Estimates, from a fitted model

# ML-estimated formation energy [eV atom⁻¹]; ML-estimated Debye temperature θ_D [K]; ML-estimated polycrystalline bulk modulus [GPa]
KLiO -1.6 400 41
Sr$_3$Zn$_2$P$_4$I$_6$O$_{30}$ -1.7 305 50
Dy$_3$BrO$_4$ -3.7 315 100
BaEu$_2$O$_4$ -3.3 329 110
SmOs$_2$ -0.21 232 200
ScPCo$_2$ -0.9 476 170
Sc5Ru24 (I-43m) -0.10 371 230
NaAgTe -0.60 172 32